Properties predicted by machine learning (not first-principles results)

amorphous NiYW alloy (atomic ratio Ni:Y:W = 52:28:20)
functional: ML-r²SCAN
remark: a learned potential made the glass
mass density: 9.09 g/cc

a-Al$_{21}$Zr$_{7.4}$Hf$_{5.5}$Si$_{2.9}$O$_{63.2}$
functional: ML-r²SCAN+rVV10
remark: a learned potential made the glass
mass density: 4.78 g/cc

a-Hf$_{29.1}$Al$_{4.3}$Si$_{2.5}$O$_{52.5}$N$_{11.5}$
functional: ML-r²SCAN+rVV10
remark: a learned potential made the glass
mass density: 8.68 g/cc

a-Hf$_{17.7}$Si$_{11.8}$P$_{3.3}$O$_{67.2}$
functional: ML-r²SCAN+rVV10
remark: a learned potential made the glass
mass density: 5.82 g/cc

a-Al$_{17}$Ta$_9$Zr$_{8.7}$O$_{65.3}$
functional: ML-r²SCAN+rVV10
remark: a learned potential made the glass
mass density: 5.43 g/cc

a-Zr$_{23.3}$Si$_6$Ti$_4$O$_{66.7}$
functional: ML-r²SCAN+rVV10
remark: a learned potential made the glass
mass density: 4.74 g/cc

a-P$_{18.9}$Ba$_{6.7}$Ge$_{4.2}$Ta$_{2.2}$O$_{67.9}$
functional: ML-r²SCAN+rVV10
remark: a learned potential made the glass
mass density: 3.76 g/cc

amorphous FeHfNi alloy (atomic ratio Fe:Hf:Ni = 76:17:7)
functional: ML-r²SCAN
remark: a learned potential made the glass
mass density: 9.55 g/cc

amorphous Sn66Ga18Zn16 oxide
functional: ML-r²SCAN+rVV10
remark: a learned potential made the glass
mass density: 6.30 g/cc

a-Si$_{21.5}$Na$_{20.7}$B$_{1.8}$O$_{56}$
functional: ML-r²SCAN+rVV10
remark: a learned potential made the glass
mass density: 2.39 g/cc

a-KSbTe (atomic ratio K:Sb:Te = 40:37:23)
functional: ML-r²SCAN+rVV10
remark: a learned potential made the glass
mass density: 4.72 g/cc

a-Al$_{34.8}$Te$_{4.3}$O$_{60.9}$
functional: ML-r²SCAN+rVV10
remark: a learned potential made the glass
mass density: 3.62 g/cc

a-Bi$_{20}$Zr$_{11.3}$Al$_{6.4}$O$_{62.3}$
functional: ML-r²SCAN+rVV10
remark: a learned potential made the glass
mass density: 6.97 g/cc

a-Si$_{22}$P$_{6.1}$Ge$_{4.2}$O$_{67.7}$
functional: ML-r²SCAN+rVV10
remark: a learned potential made the glass
mass density: 2.49 g/cc

a-B$_{16}$Sn$_{13.7}$Zn$_{9.4}$O$_{60.9}$
functional: ML-r²SCAN+rVV10
remark: a learned potential made the glass
mass density: 4.84 g/cc

non-crystalline B0.44Hf0.36Si0.17Nb0.03O1.79
functional: ML-r²SCAN+rVV10
remark: a learned potential made the glass
mass density: 4.87 g/cc

amorphous Hf55Sn38Ag7 oxide
functional: ML-r²SCAN+rVV10
remark: a learned potential made the glass
mass density: 8.27 g/cc

a-Hf$_{25.5}$Zr$_{4.4}$Sc$_{4.1}$O$_{66}$
functional: ML-r²SCAN+rVV10
remark: a learned potential made the glass
mass density: 8.43 g/cc

a-In$_{33.1}$Mg$_{4.4}$Ge$_{2.8}$O$_{59.7}$
functional: ML-r²SCAN+rVV10
remark: a learned potential made the glass
mass density: 6.44 g/cc

a-AgAsSbSe (atomic ratio Ag:As:Sb:Se = 10:16:21:53)
functional: ML-r²SCAN+rVV10
remark: a learned potential made the glass
mass density: 5.35 g/cc

a-GeSbTeSe (atomic ratio Ge:Sb:Te:Se = 15:18:41:26)
functional: ML-r²SCAN+rVV10
remark: a learned potential made the glass
mass density: 5.26 g/cc

a-Ta$_{20.4}$Si$_{7.2}$Hf$_{2.4}$O$_{70.1}$
functional: ML-r²SCAN+rVV10
remark: a learned potential made the glass
mass density: 6.35 g/cc

a-In$_{38.7}$Zn$_{1.6}$O$_{59.7}$
functional: ML-r²SCAN+rVV10
remark: a learned potential made the glass
mass density: 6.87 g/cc

a-Sn$_{18.1}$Zn$_{11.2}$B$_{9.3}$O$_{61.4}$
functional: ML-r²SCAN+rVV10
remark: a learned potential made the glass
mass density: 5.55 g/cc